Crystal & Space group & System & Theory & Remark & Result \\
\hline
lithium scandium tungstate & C2/c, #15 & - & ML-r2SCAN meta-GGA & - & electron effective mass 3.4 m_e \\
ScOF & Pnma & - & ML-r2SCAN+U & - & effective hole mass 2.13 m_e \\
BiVO4 & P-1 & at 300 K & ML-r2SCAN meta-GGA & - & lattice thermal conductivity κ_pure of isotopically pure material 1.32 W m⁻¹ K⁻¹ \\
ordered Ge₀.₆₈₇₅Si₀.₃₁₂₅O₂ & Pmm2, #25 & (001)-oriented surface & an ML model of the study of adsorption in HSE06+D4 (starting from r2SCAN's structures) & - & ΔE_H* (HSE06+D4) -0.45 eV \\
InGaAs₂(001)/CrSi interface & - & - & ML-r2SCAN meta-GGA & - & interfacial energy γ 1.74 J m-2 \\
amorphous Ag33Ge14Si40Se13 & - & - & ML-r2SCAN with HSE06's shift & a learned potential made the glass; this method failed a lab check & estimated Tauc gap 0.66 eV \\
V₂Mo₂O₁₁ & C2/m, #12 & - & ML-r2SCAN meta-GGA & - & r2SCAN-calculated ε_inf 6.23 \\
cubic indium germanate & - & antimony-for-germanium substitution & ML-DD-RSH-CAM & further charges may be stable & (+/0) charge transition level above the VBM 4.18 eV \\
Rh₂IrO₆ & P4₂/mnm, #136 & - & ML-r2SCAN meta-GGA & without LO-TO splitting & top zone-centre optical mode 731 cm-1 \\
Mn₃Co–a-SiO₂ interface & - & - & ML-r2SCAN meta-GGA & a learned potential made the glass & rigid work of separation 1.27 J m-2 \\
boron phosphide & F4̄3m, #216 & copper interstitial & ML-r2SCAN with HSE06 band edges & further charges may be stable & (+/0) charge transition level above the VBM 1.91 eV \\
LiZn₂SnO₄ & I4̄2m, #121 & neutral oxygen vacancy, O-rich chemical potentials & ML-DFT (PBEsol) & - & formation enthalpy 2.78 eV \\
AcSeS & Pnma, #62 & nitrogen-for-sulfur substitution & an ML model of the study of a defect (r2SCAN, against HSE06's band edges, with one trapped carrier's self-interaction removed) & further charges may be stable & ΔEf of the defect at midgap under optimal growth conditions for its formation 3.24 eV \\
Zr2AlZn3Re6Os3 & R-3m & - & ML-PBEsol with spin–orbit coupling & - & ρ(300 K) 102 μΩ·cm \\
Rb₄BiF₇ & P1, #1 & - & ML-r2SCAN+rVV10 & - & effective hole mass 11.0 m_e \\
amorphous Si₂₀Sb₄Te₁₅S₆₁ (at.%) & - & - & ML-HSE06 hybrid DFT & a learned potential made the glass & estimated energy gap excluding band tails 2.48 eV \\